Machine-learning estimates, not calculations

monoclinic zirconium dioxide [P2_1/c], defect pair of an O antisite on the Zr site and N on the O site
functional: surrogate HSE06 hybrid DFT
remark: shallow levels aren't counted
transition level (-4/-5) below Ec: 0.57 eV

C (carbon) [Fd-3m], defect pair of substitutional Si and substitutional N
functional: ML-predicted HSE06 hybrid DFT
pairing energy (positive if bound) for EF at the VBM: 1.14 eV

α-Al2O3 [R-3c], interstitial Na next to interstitial O
functional: surrogate HSE06 hybrid DFT
pairing energy (positive if bound) for Na_i• + O_i× ⇌ (Na_i–O_i)•: 0.34 eV

4H-silicon carbide, migration of the I_Si–V_Si pair, charge state +1
functional: surrogate r2SCAN meta-GGA
migration barrier: 5.6 eV

C-type yttria, defect pair of an Y self-interstitial and a Be interstitial defect
functional: ML-estimated HSE06 hybrid DFT
pairing energy (positive if bound) for Be_i× + Y_i× ⇌ (Be_i–Y_i)×: 0.78 eV

GaN (gallium(III) nitride), defect pair of Sr on the Ga site and Ca on the Ga site
functional: ML-estimated HSE06 hybrid DFT
pairing energy (positive if bound) for Ca_Ga′ + Sr_Ga× ⇌ (Ca_Ga–Sr_Ga)′: 0.18 eV

monoclinic hafnia, defect pair of a Hf-site vacancy and Si on the O site
functional: ML-estimated HSE06 hybrid DFT
pairing energy (positive if bound) for Si_O•••••• + V_Hf′′ ⇌ (Si_O–V_Hf)••••: 8 eV

zinc blende ZnS, Sr interstitial migration, charge state +2
functional: estimated r2SCAN meta-GGA
migration barrier: 1.16 eV

AlN (aluminum nitride), defect pair of Te on the N site and B on the Al site
functional: ML-estimated HSE06 hybrid DFT
remark: shallow levels aren't counted
double donor level (+2/+1) below Ec: 4.85 eV

zircon-type hafnium orthosilicate, defect pair of a K interstitial defect and Al on the Hf site
functional: surrogate HSE06 hybrid DFT
remark: shallow levels aren't counted
transition level (0/-2) below Ec: 0.52 eV

CuAu-I ordered In0.5Ga0.5As [P-4m2], defect pair of Hf on the Ga site and Fe on the Ga site, ordered alloy
functional: ML-predicted HSE06 hybrid DFT
remark: shallow levels aren't counted
donor level (+1/0) above Ev: 0.11 eV

h-boron nitride [P6_3/mmc], defect pair of a Be interstitial defect and Zr on the B site
functional: surrogate HSE06 hybrid DFT
pairing energy (positive if bound) for Zr_B• + Be_i× ⇌ (Zr_B–Be_i)•: 2.5 eV